# A fitted model's guesses for materials that may not exist (not simulated directly)

Sn<sub>3</sub>Ta/HfO<sub>2</sub> interface
functional: ML-r2SCAN meta-GGA
remark: a learned potential made the glass
unrelaxed W<sub>ad</sub>: 0.54 J/m2

MoSi2 on InAlP2(001)
functional: ML-r2SCAN meta-GGA
specific interface energy γ<sub>i</sub>: 1.81 J/m2

Ca2Gd2O5 (space group P-3), (0001) surface, from the bulk band edges
functional: ML-r2SCAN meta-GGA
VBM depth below vacuum: 5.03 eV

InGaAs<sub>2</sub>(100) [P-4m2] [zincblende (110)] with a KYS<sub>2</sub>(0001) [R-3m] overlayer
functional: ML-r2SCAN+rVV10
remark: this method failed a lab check
work of separation: 0.24 J/m2

ordered Mg<sub>0.25</sub>Zn<sub>0.75</sub>Ag<sub>2</sub>GeSe<sub>3</sub>S (space group P2<sub>1</sub>/m, #11)
functional: ML-r2SCAN+rVV10
G: 14.7 GPa

monolayer MoTe2 on Ti2CCl2
functional: ML-r2SCAN+rVV10
work per unit area to rigidly separate the interface: 0.27 J/m2

VFeSb(110) [F-43m] with an YNi<sub>2</sub>(100) [Fd-3m] overlayer
functional: ML-r2SCAN+rVV10
remark: this method failed a lab check
work of separation: 3.17 J/m2

Cs<sub>2</sub>LiTlBr<sub>6</sub> (space group Fm-3m, #225)
functional: ML-r2SCAN+rVV10
hole effective mass: 1.54 m0

Sr4Ca2Bi3Au3 (space group P4/nbm)
functional: ML-r2SCAN+rVV10
K<sub>0</sub>: 41.0 GPa

Ge<sub>0.78125</sub>Si<sub>0.21875</sub>/AlSb interface on GaAs(110)
functional: ML-HSE06+SOC
remark: this method failed a lab check
valence band offset E<sub>v</sub>(first layer) − E<sub>v</sub>(second layer): -0.24 eV

Cs<sub>15</sub>AgSr<sub>16</sub>Cl<sub>16</sub>Br<sub>32</sub> (space group Cm, #8)
functional: ML-r2SCAN0
ΔE<sub>f</sub>: -2.44 eV atom⁻¹

amorphous Al0.7La0.3O0.91N0.39 on SiGe
functional: ML-r2SCAN with hybrid band edges
remark: a learned potential made the glass; this method failed a lab check
conduction band offset E<sub>c</sub>(insulator) − E<sub>c</sub>(semiconductor): 1.79 eV

LaV<sub>4</sub>Fe<sub>8</sub> (space group I4/mmm, #139), (301) facet
functional: ML-r2SCAN meta-GGA
E<sub>vac</sub> − E<sub>F</sub>: 3.68 eV

ordered CaTe<sub>0.25</sub>S<sub>0.75</sub> (space group Pmm2, #25)
functional: ML-r2SCAN meta-GGA
K<sub>0</sub>: 49.8 GPa

K<sub>3</sub>AsSe<sub>4</sub> (space group Cmc2<sub>1</sub>, #36), T = 300 K
functional: ML-r2SCAN+rVV10
lattice thermal conductivity κ<sub>l</sub> in the absence of isotopic disorder: 0.44 W/(m K)

Mg3Zr16Sc9In4 (space group P1)
functional: ML-r2SCAN meta-GGA
plasma energy ħω_p: 1.52 eV

ZnTe<sub>0.75</sub>Se<sub>0.25</sub>/Al<sub>0.125</sub>Ga<sub>0.875</sub>As<sub>0.25</sub>Sb<sub>0.75</sub> interface on GaSb(001)
functional: ML-HSE06+SOC
remark: this method failed a lab check
conduction band offset E<sub>c</sub>(second layer) − E<sub>c</sub>(first layer): -0.47 eV

Al0.6875Ga0.3125N/In0.0625Al0.8125Ga0.125N on ZnO(0001)
functional: ML-HSE06+SOC
remark: this method failed a lab check
conduction band offset E<sub>c</sub>(second layer) − E<sub>c</sub>(first layer): -0.01 eV

Hf<sub>4</sub>Fe<sub>3</sub>Pd (space group Pmmm, #47), (112) facet
functional: an ML model of the study of adsorption in HSE06 (starting from r2SCAN's structures)
adsorption energy E<sub>ads</sub> of N at the HSE06 level: -2.29 eV

Ti<sub>4</sub>MoNi (space group Cmmm, #65), (021) facet
functional: ML-r2SCAN meta-GGA
E<sub>vac</sub> − E<sub>F</sub>: 3.55 eV

RbNaMgCl<sub>4</sub> (space group Pnma, #62)
functional: ML-r2SCAN meta-GGA
estimated band gap E<sub>g</sub>: 5.67 eV

Y<sub>4</sub>ThPTe<sub>2</sub> (space group P2/m, #10)
functional: ML-r2SCAN meta-GGA
ΔE<sub>f</sub>: -1.29 eV atom⁻¹

InB<sub>5</sub>O<sub>8</sub>(OH)<sub>2</sub> (space group C2, #5)
functional: ML-r2SCAN meta-GGA
hole effective mass: 5.7 m0

MgTa2O6 (space group Pnma), Mg and Ta on each other's sites, charge: 0
functional: ML-r2SCAN meta-GGA
formation energy of a pair of neighbouring anti-site defects: 1.53 eV

SrAu2Ge2 (space group I4/mmm), Au migration by the interstitial mechanism, path: the easiest
functional: ML-r2SCAN on a learned potential's paths
activation energy for migration: 0.21 eV

single-layer GaSe contacted by Ru(10-10)
functional: ML-r2SCAN+rVV10
work per unit area to rigidly separate the interface: 1.25 J/m2

Hf<sub>3</sub>Se<sub>2</sub> (space group P6<sub>3</sub>/mmc, #194), (10-13) facet
functional: ML-r2SCAN meta-GGA
E<sub>vac</sub> − E<sub>F</sub>: 3.71 eV

V(100) [Im-3m] deposited on BaTiO<sub>3</sub>(010) [Amm2]
functional: ML-r2SCAN+rVV10 with HSE06 band edges
remark: this method failed a lab check
n-type SBH: 0.20 eV

Fm-3m ThN(100) on R-3m BaTiF6(11-20)
functional: ML-r2SCAN+rVV10 with HSE06 band edges
remark: this method failed a lab check
n-type SBH: 0.55 eV

RbCuMnCl<sub>5</sub> (space group C2/c, #15)
functional: ML-r2SCAN+U+rVV10
hole effective mass: 2.71 m0

Na6ZnSb4S10 (space group Fm-3m), interstitial Zn
functional: ML-HSE06 hybrid DFT
remark: further charges may be stable
(−/0) charge transition level above the VBM: 1.42 eV

CuAg<sub>2</sub>S (space group Cmcm, #63), (310) facet
functional: ML-r2SCAN meta-GGA
E<sub>vac</sub> − E<sub>F</sub>: 4.61 eV